Estimates for ideal, clean interfaces

crystal	theory	remark	ideal work of separation [J/m^2]
TiB(001)/CaMg$_{2}$As$_{2}$(0001)	ML-estimated r²SCAN+rVV10	this method failed a lab check: work of separation	1.79
Ta$_{2}$Si(211)/Ti$_{3}$Ge(110)	ML-estimated r²SCAN+rVV10	-	3.69
Pbcn Mo2C(101) on Immm Sr2PdO3(001)	ML-estimated r²SCAN+rVV10	this method failed a lab check: work of separation	1.86
TaGe$_{2}$(10$\bar{1}$0)/CuAu(001)	ML-estimated r²SCAN+rVV10	-	3.22
MgI$_{2}$(01$\bar{1}$1)/SeO$_{2}$(100)	ML-estimated r²SCAN+rVV10	-	0.3
ZnSe(110)/SmSI(0001)	ML-estimated r²SCAN+rVV10	-	0.2
Ag$_{2}$ZnSnS$_{4}$(001)/hexagonal MoS$_{2}$(0001)	ML-estimated r²SCAN+rVV10	-	0.4
P4/mbm Nb3Si2(100) on P213 OsSi(110)	ML-estimated r²SCAN+rVV10	this method failed a lab check: work of separation	4.71